Learned estimates of DFT results for real and hypothetical materials (not calculations)

Au<sub>6</sub>Ni<sub>2</sub>Sb (space group C2/m, No. 12); ML-r2SCAN; plasmonic quality factor −ε<sub>1</sub>/ε<sub>2</sub> at 633 nm: 0.5